Estimates for ideal, clean interfaces

formula, functional, remark, result
tetragonal PdHg(101) deposited on cubic BN(110), ML-r2SCAN+rVV10, this method failed a lab check: work of separation, interface separation energy 0.66 J/m²
hexagonal Be(0001) deposited on tetragonal MnPt(110), ML-r2SCAN+rVV10, -, interface separation energy 3.78 J/m²
F-43m AlSb(110) on Fm-3m Cs2GeF6(110), ML-r2SCAN+rVV10, -, interface separation energy 0.46 J/m²
hexagonal AuSn(10-10) deposited on tetragonal Nb3B2(110), ML-r2SCAN+rVV10, -, interface separation energy 3.06 J/m²
tetragonal TeO2(101) deposited on orthorhombic Rb2P3(001), ML-r2SCAN+rVV10, -, interface separation energy 0.59 J/m²
cubic Li(110) deposited on cubic ZrB12(110), ML-r2SCAN+rVV10, -, interface separation energy 3.02 J/m²
P63/mmc V2GaC(10-10) on P4/nmm BaHCl(001), ML-r2SCAN+rVV10, this method failed a lab check: work of separation, interface separation energy 0.37 J/m²
monoclinic LiTa3O8(110) deposited on trigonal SiO2(10-10), ML-r2SCAN+rVV10, -, interface separation energy 1.81 J/m²
tetragonal InGaSb2(112) [zincblende (110)] deposited on cubic PbSe(100), ML-r2SCAN+rVV10, -, interface separation energy 0.38 J/m²
P21/c MoO2(100) on P-3m1 PtSe2(0001), ML-r2SCAN+rVV10, -, interface separation energy 0.48 J/m²
cubic SrHg(110) deposited on hexagonal MoSe2(0001), ML-r2SCAN+rVV10, this method failed a lab check: work of separation, interface separation energy 0.82 J/m²
cubic MgAl2O4(100) deposited on tetragonal AgGaS2(101), ML-r2SCAN+rVV10, -, interface separation energy 1.72 J/m²
tetragonal TaP(103) deposited on hexagonal VP(10-10), ML-r2SCAN+rVV10, -, interface separation energy 1.82 J/m²
monoclinic NbSb2(10-1) deposited on cubic DyH2(111), ML-r2SCAN+rVV10, -, interface separation energy 1.42 J/m²
tetragonal CoSn2(110) deposited on hexagonal Ho(0001), ML-r2SCAN+rVV10, -, interface separation energy 3.03 J/m²
orthorhombic Hf3AlN(001) deposited on cubic NiSi2(111), ML-r2SCAN+rVV10, -, interface separation energy 2.88 J/m²
R-3m Sr2NI(0001) on I41/amd ScVO4(100), ML-r2SCAN+rVV10, -, interface separation energy 0.2 J/m²
tetragonal Si3Ge(210) [diamond structure (310)] deposited on tetragonal BiOI(001), ML-r2SCAN+rVV10, -, interface separation energy 0.38 J/m²
P21/m Ir4Si5(001) on Pnma TiB(001), ML-r2SCAN+rVV10, -, interface separation energy 3.91 J/m²
cubic LaMg2(100) deposited on tetragonal MnPd(001), ML-r2SCAN+rVV10, -, interface separation energy 2.67 J/m²
monoclinic Pd7Se2(001) deposited on orthorhombic ZnGeN2(010), ML-r2SCAN+rVV10, this method failed a lab check: work of separation, interface separation energy 1.74 J/m²
cubic Mo3Al2C(100) deposited on cubic Tl2PtCl6(100), ML-r2SCAN+rVV10, this method failed a lab check: work of separation, interface separation energy 0.96 J/m²
tetragonal CdGeAs2(100) deposited on cubic ZnTe(110), ML-r2SCAN+rVV10, -, interface separation energy 0.38 J/m²
tetragonal Si3Ge(210) [diamond structure (310)] deposited on tetragonal Ba3TiS5(001), ML-r2SCAN+rVV10, -, interface separation energy 1.12 J/m²
cubic YPt2(110) deposited on orthorhombic YCrO3(001), ML-r2SCAN+rVV10, this method failed a lab check: work of separation, interface separation energy 2.17 J/m²
Sn-terminated SrSnO3(010) covered by Al(111), ML-r2SCAN+rVV10, this method failed a lab check: a work of adhesion's change between two substrates, work of interfacial separation per unit area 2.05 J/m²
I4/mcm Hf2Si(001) on Fm-3m NaI(110), ML-r2SCAN+rVV10, this method failed a lab check: work of separation, interface separation energy 0.84 J/m²
cubic MgCu2(111) deposited on trigonal Ti2O(0001), ML-r2SCAN+rVV10, -, interface separation energy 4.12 J/m²
P63/mcm Ti5Si3(10-11) on F-43m AlP(110), ML-r2SCAN+rVV10, this method failed a lab check: work of separation, interface separation energy 2.19 J/m²
cubic Fe3O4(110) deposited on tetragonal Sn(100), ML-r2SCAN+rVV10, -, interface separation energy 0.94 J/m²
trigonal V6C5(0001) deposited on cubic ErMg(100), ML-r2SCAN+rVV10, -, interface separation energy 3.83 J/m²
I4/mcm Zr2Si(001) on Pnma MoGe2(001), ML-r2SCAN+rVV10, -, interface separation energy 3.98 J/m²